Predictions of a model fitted to DFT for real and hypothetical materials

We ran ML-HSE06 on Y4Si2O7S3 (I41/amd) and found that its predicted energy gap is 3.57 eV.

When cubic Ca1 O4 Y2 (Fd3̄m, no. 227) is calculated with ML-GW (G0W0 from r2SCAN), the predicted energy gap is 6.52 eV.